ML estimates for materials that may not exist (not calculations):

| Compound | Symmetry | Case | Theory | Remark | Result |
|---|---|---|---|---|---|
| amorphous magnesium-germanium-tellurium (3 at.% Mg, 25 at.% Ge and 72 at.% Te) | - | - | ML-r2SCAN+D3 | a learned potential made the glass | energy of formation 0.0 eV/atom |
| SrRhAs2 | Imm2 | - | ML-r2SCAN meta-GGA | - | K0 78 GPa |
| vanadium(V) oxide | Cmcm, orthorhombic | fluorine incorporated on the oxygen sublattice | ML-HSE06 hybrid DFT | further charges may be stable | transition level ε(+/0) measured from the VBM 2.4 eV |
| Ba3 Ge1 O1 | Pm-3m, cubic | barium vacancy migration, ion charge: 2, path: the easiest | ML-r2SCAN on a learned potential's paths | - | migration barrier 0.5 eV |
| Mg4Pd5Sb4 | P-4m2 | (112) surface | ML-r2SCAN+rVV10 | - | work function φ 4.4 eV |
| AcBi3S6 | P21/m | (10-2) surface | ML-r2SCAN+rVV10 | - | ionization potential 5.6 eV |
| C3 La2 N6 | R-3c, rhombohedral | - | ML-r2SCAN meta-GGA | - | electronic contribution to the dielectric constant 3.5 |
| amorphous phosphorus-selenium (4 at.% P and 96 at.% Se) | - | - | ML-r2SCAN+rVV10 | a learned potential made the glass | modulus of elasticity 12 GPa |